Surrogate-model predictions

Crystal, Theory, Remark, Work of separation [J m-2]
hexagonal SrAg5(0001) on top of fluorite CaF2(111), surrogate r²SCAN+rVV10, this method failed a lab check: work of separation, 0.57
Fm-3m K2Pt(110) on Pbcn CaNb2O6(010), surrogate r²SCAN+rVV10, -, 0.97
P21/c LaTaO4(100) on Fm-3m NaI(110), surrogate r²SCAN+rVV10, -, 0.48
TiSi-terminated Ti5Si3(0001)–Cu3Au(111) interface, surrogate r²SCAN+rVV10, "this method has passed no lab check, and failed one on pairs that react", 2.84